Machine-learning estimates, not calculations

| Compound | Symmetry | Case | Theory | Remark | Result |
|---|---|---|---|---|---|
| wurtzite GaN | P63mc | nearest-neighbour pair of Sc at a site normally held by Ga and one Ca atom in place of a host Ga atom | ML-predicted HSE06 | shallow levels aren't counted | charge transition level (+1/0) below the conduction band minimum 3.13 eV |
| bixbyite In2O3 | - | complex of interstitial Fe and interstitial O | ML-HSE06 | shallow levels aren't counted | transition level below conduction band (+3/+2) 2.02 eV |
| rutile SnO2 | P42/mnm | substitutional beryllium on the tin sublattice next to selenium substituting for oxygen | ML-estimated HSE06 | shallow levels aren't counted | 0/-1 transition level relative to the CBM (downward) 0.63 eV |
| HfSiO4 | I41/amd | niobium at a silicon site paired with titanium in place of one hafnium atom | surrogate HSE06 | shallow levels aren't counted | 0/-1 thermodynamic level below the CBM 2.35 eV |
| HfZrO4 | Pc | N interstitial beside Ag in place of one Zr atom, an ordered alloy | ML-predicted HSE06 | shallow levels aren't counted | 0/-1 level below the conduction band minimum 3.61 eV |
| 3C-SiC | - | Ag at a site normally held by C and substitutional Be on the Si site on neighbouring sites | ML-HSE06 | shallow levels aren't counted | E_C − ε(0/-1) 0.87 eV |
| hexagonal La2O3 | - | Zr_La substitutional defect directly beside one F atom in place of a host O atom | surrogate HSE06 | shallow levels aren't counted | transition level below conduction band (+2/0) 0.62 eV |
| c-Si | - | first-neighbour pair formed by Pd at a site normally held by Si and the Mn interstitial | surrogate HSE06 | shallow levels aren't counted | transition level below conduction band (+2/+1) 1.1 eV |
| bulk 2H-WS2 | - | nearest-neighbour pair of the Y-on-W substitution and Na substituting for W | surrogate HSE06 | shallow levels aren't counted | -2/-3 thermodynamic level below the CBM 0.25 eV |
| alpha-quartz SiO2 | P3221 | interstitial Cr next to interstitial O | surrogate HSE06 | shallow levels aren't counted | transition level below conduction band (-1/-2) 0.36 eV |
| monoclinic HfO2 | - | Co_i-H_i complex | ML-predicted HSE06 | shallow levels aren't counted | CBM-referenced depth of ε(-1/-2) 0.38 eV |
| beta-Ga2O3 | C2/m | complex of Mo substituting for Ga and a H atom at an interstitial site | surrogate HSE06 | shallow levels aren't counted | depth of the +2/+1 level below the CBM 1.46 eV |
| diamond | - | Al in place of one C atom next to K on the C site | ML-HSE06 | shallow levels aren't counted | +1/0 transition level relative to the CBM (downward) 4.06 eV |
| α-Al2O3 | R-3c | Si substituting for Al and substitutional Si on the O site side by side | ML-estimated HSE06 | shallow levels aren't counted | depth of the +3/+1 level below the CBM 5.47 eV |
| rock-salt MgO | - | Cl at a site normally held by O immediately neighbouring an extra Li atom between lattice sites | ML-HSE06 | shallow levels aren't counted | +2/0 transition level relative to the CBM (downward) 0.17 eV |
| monoclinic ZrO2 | P21/c | In at a site normally held by Zr immediately neighbouring the Si_Zr substitutional defect | estimated HSE06 | shallow levels aren't counted | 0/-1 thermodynamic level below the CBM 4.23 eV |
| quartz-type GeO2 | - | substitutional Nb on the Ge sublattice beside Ga on the Ge site | ML-HSE06 | shallow levels aren't counted | energy of the +1/0 transition below the conduction band bottom 4.79 eV |
| wurtzite AlN | - | complex of phosphorus at a nitrogen site and titanium in place of one aluminum atom | ML-predicted HSE06 | shallow levels aren't counted | +2/+1 thermodynamic level below the CBM 5.38 eV |
| β-Si3N4 | - | B atom occupying a Si site next to C substituting for N | estimated HSE06 | shallow levels aren't counted | ε(+1/0) measured down from the conduction band edge 5.06 eV |